# Properties predicted by machine learning for known or invented materials

At the ML-r2SCAN+rVV10 level, one calcium and one gallium atom with their lattice sites swapped in monoclinic Ca3Ga2As4 (Pc) (charge: 0) shows an energy to exchange two nearby atoms of 2.32 eV. According to ML-r2SCAN meta-GGA, amorphous Si62Ge14Te24 (remark: a learned potential made the glass) has a static dielectric constant of 15.8. According to ML-r2SCAN meta-GGA, (Po,Ta)Ox-inserted amorphous SiO2/HfO2 (inserted cations: 75% Po, 25% Ta) (remark: a learned potential made the glass; this method failed a lab check; the HfO2 is largely crystalline) has a threshold shift of -0.865 V. According to ML-r2SCAN meta-GGA, hexagonal Hf10Zn3Bi3 (P-62m) has a plasma frequency of 2.43 eV. According to ML-HSE06 hybrid DFT, monoclinic ZnCuSbRuF14 (C2/m) has a predicted band gap of 3.20 eV. At the ML-r2SCAN+rVV10 level, ZrS2 monolayer contacted by Pt3Sn(111) shows a unrelaxed work of separation of 1.05 J/m². According to ML-r2SCAN meta-GGA, Cd5Mg4Bi2 (C2/m) has a plasma frequency of 4.74 eV. At the ML-r2SCAN with HSE06 band edges level, ScGe on BAs(001) (remark: this method failed a lab check) shows an electron barrier of 1.01 eV. At the ML-r2SCAN meta-GGA level, a TcNb gate on Al2O3 (remark: a learned potential made the glass; this method failed a lab check) shows an effective work function of 3.97 eV. At the ML-r2SCAN and HSE06 level, hexagonal Y3NiGaS7 (P6_3) shows an electronic permittivity of 6.38. At the ML-r2SCAN meta-GGA level, orthorhombic Co3Be5 (Cmmm) shows a plasma frequency of 4.69 eV. At the ML-r2SCAN meta-GGA level, RuAs (P63/mmc) shows a formation energy of -0.20 eV per atom. At the ML-HSE06 hybrid DFT level, rhombohedral Ga2GeAs2 (R3m) shows a formation energy of -0.33 eV per atom. According to ML-r2SCAN with HSE06 band edges, an Al(i) center in orthorhombic SrSn2 (Pnma) (at the allowed chemical potentials that minimize its formation energy) (remark: further charges may be stable) has a formation energy with Fermi level in mid gap of 1.80 eV. At the ML-r2SCAN+rVV10 level, bilayer TaF4 (remark: this method failed a lab check) shows a work of separation of 0.444 J/m². According to ML-r2SCAN meta-GGA, a PdSn4 contact on BAs(001) has an interface energy of 0.59 J/m².